Values estimated by a neural network for known or invented materials

Calculations on a-Ge0.47Si0.09Se0.44 with ML-HSE (remark: a learned potential made the glass) yield an estimated gap without tail states of 1.7 eV.
With ML-HSE, we obtain for a-Ge0.38Te0.16S0.46 (remark: a learned potential made the glass) an estimated gap without tail states of 2.0 eV.
Calculations on amorphous Si47Y28Ti16La9 oxide with ML-HSE (remark: a learned potential made the glass) yield an estimated gap with tail states of 4.8 eV.
Calculations on a-Ga0.17Ge0.06Sb0.09Se0.68 with ML-HSE (remark: a learned potential made the glass) yield an estimated gap without tail states of 2.0 eV.
With ML-HSE, we obtain for a-SiYTaOxNy (Si:Y:Ta = 80:14:6, O:N = 79:21) (remark: a learned potential made the glass) an estimated gap with tail states of 4.3 eV.
With ML-HSE, we obtain for a-Si0.14Se0.22S0.64 (remark: a learned potential made the glass) an estimated gap without tail states of 3.0 eV.
With ML-HSE, we obtain for amorphous As40Ga5Se55 (remark: a learned potential made the glass) an estimated gap without tail states of 2.1 eV.
With ML-r²SCAN+D3, we obtain for amorphous Ga19Ge9Te72 (remark: a learned potential made the glass) an estimated gap without tail states of 1.0 eV.
With ML-HSE, we obtain for a-Ge0.12Sb0.42Se0.46 (remark: a learned potential made the glass) an estimated gap without tail states of 1.5 eV.
With ML-HSE, we obtain for a-Ge0.29Te0.41Se0.3 (remark: a learned potential made the glass) an estimated gap without tail states of 1.6 eV.
Calculations on a-Ge0.05As0.1Te0.85 with ML-r²SCAN+D3 (remark: a learned potential made the glass) yield an estimated gap without tail states of 0.9 eV.
With ML-r²SCAN, we obtain for a-Ca0.47Si0.34Mg0.19O1.34 (remark: a learned potential made the glass) an estimated gap with tail states of 4.2 eV.